Surrogate-model predictions

estimated HSE gives Cu at an interstitial site complexed with a F dopant on an O site in alpha-quartz germanium dioxide an E_bind (neutral pair from neutral constituents, energy cost of separating the pair) of 3.23 eV.
ML-HSE gives interstitial Cu next to interstitial Fe in α-quartz SiO2 in P3221 an E_bind (E_F = E_v + E_g/2, energy cost of separating the pair) of 0.01 eV.